orthorhombic Y2Mg5 (#72) was studied in ML-r2SCAN, where its interband ε2 (5 eV) equals 3.99.
Within ML-r2SCAN, tetragonal BaMgPdSn2 (#129) is found to have an interband ε2 (5 eV) of 5.82.